Rough figures, taken from calculations and perturbed at random.

Approximate DFT-HSE06 binding energy (positive if they attract) (between neutral defects) for the arsenic–antimony complex (As_Si–Sb_Si) in zinc-blende Si0.5Ge0.5 (an ordered alloy): about 0.0 eV.
Going by approximate DFT-HSE06, the binding energy (positive if they attract) (between neutral defects) for Ti on Hf's site next to Zr on Hf's site in monoclinic HfO2 (P21/c) should be 0.3 eV.
We consider C on N's site next to a vacancy of B in h-BN (P63/mmc) (remark: C_N–v_B(0) can rearrange into a lower defect; C_N–v_B can rearrange into a lower defect; v_B can rearrange into a lower defect), for which the approximate DFT-HSE06 binding energy (positive if they attract) (between neutral defects) is 2.62 eV.
This section concerns the nitrogen–lithium complex (N_O–Li_i) in monoclinic gallium sesquioxide, whose binding energy (positive if they attract) (between neutral defects) in approximate DFT-HSE06 is 2.3 eV.
Estimated binding energy (positive if they attract) (between neutral defects) for the aluminum–fluorine complex (Al_Ga–F_i) in indium gallium zinc oxide (P2/m, an ordered alloy) (remark: Al_Ga–F_i can rearrange into a lower defect; F_i can rearrange into a lower defect) (approximate DFT-HSE06): 0.26 eV.
Within the approximate DFT-HSE06 approximation, the binding energy (positive if they attract) (between neutral defects) for the sulfur–selenium complex (S_P–Se_P) in zinc-blende indium monophosphide takes the value -0.3 eV.
Our approximate DFT-HSE06 estimate of the binding energy (positive if they attract) (between neutral defects) for the aluminum–phosphorus complex (Al_Si–P_C) in 4H-carborundum is about 3.37 eV.
